ML-r²SCAN+rVV10 predicts that NaI(110) deposited on Si(111) (remark: this method failed a lab check) has a W_sep of 0.77 J/m2. ML-r²SCAN+rVV10 gives TiAlN2(001) [rock salt (100)] deposited on Ba2MgWO6(111) (remark: this method failed a lab check) a W_sep of 1.51 J/m2. ML-r²SCAN+rVV10 predicts that LaBO3(011) deposited on TiO2(100) (P4_2/mnm) (remark: this method failed a lab check) has a W_sep of 0.48 J/m2. ML-r²SCAN+rVV10 gives AgAlS2(101) deposited on BaO(100) (remark: this method failed a lab check) a W_sep of 0.84 J/m2. ML-r²SCAN+rVV10 predicts that Fm-3m CaTe(100) on Pnma ThSe2(101) (remark: this method failed a lab check) has a W_sep of 0.47 J/m2. ML-r²SCAN+rVV10 gives P42/mnm MgF2(110) on F-43m TiPtSn(110) (remark: this method failed a lab check) a W_sep of 0.79 J/m2. ML-r²SCAN+rVV10 predicts that Y3Ge5(010) deposited on SrMg(100) (remark: this method failed a lab check) has a W_sep of 1.75 J/m2. ML-r²SCAN+rVV10 gives RbLuS2(0001) deposited on AgScSe2(10-14) (remark: this method failed a lab check) a W_sep of 0.30 J/m2. ML-r²SCAN+rVV10 gives RbHoS2(11-20) deposited on SnO2(110) (remark: this method failed a lab check) a W_sep of 1.07 J/m2. ML-r²SCAN+rVV10 predicts that I4/mcm CuAl2(101) on R-3m CdCN2(01-12) (remark: this method failed a lab check) has a W_sep of 1.08 J/m2. ML-r²SCAN+rVV10 predicts that CsO(010) deposited on Ga2AsP(100) [zincblende (110)] (remark: this method failed a lab check) has a W_sep of 0.59 J/m2. ML-r²SCAN+rVV10 predicts that tetragonal BaTiO3(110) deposited on tetragonal ZrO2(100) (remark: this method failed a lab check) has a W_sep of 1.73 J/m2. ML-r²SCAN+rVV10 gives tetragonal BaTiO3(110) deposited on TaB2(10-11) (remark: this method failed a lab check) a W_sep of 1.55 J/m2. ML-r²SCAN+rVV10 predicts that Ni(111) deposited on PdSe(100) (remark: this method failed a lab check) has a W_sep of 2.31 J/m2. ML-r²SCAN+rVV10 predicts that Ag3AsS4(110) deposited on c-BN(110) (remark: this method failed a lab check) has a W_sep of 0.39 J/m2. ML-r²SCAN+rVV10 predicts that P41212 Ti5Si4(101) on P-3m1 PtSe2(0001) (remark: this method failed a lab check) has a W_sep of 1.63 J/m2.